Formula, Method, Remark, Gate electrode EWF [eV]
Os3Mg on amorphous Al2O3, ML-DFT (r2SCAN), a learned potential made the glass; this method failed a lab check, 3.54
Mo3La on amorphous SiO2, ML-DFT (r2SCAN), a learned potential made the glass; this method failed a lab check, 3.24
"Zn₃Sb deposited on a-HfO₂, with 2 O/nm² at the interface", ML-DFT (r2SCAN), a learned potential made the glass; this method failed a lab check, 4.25
HfY deposited on a-SiO₂, ML-DFT (r2SCAN), a learned potential made the glass; this method failed a lab check, 3.21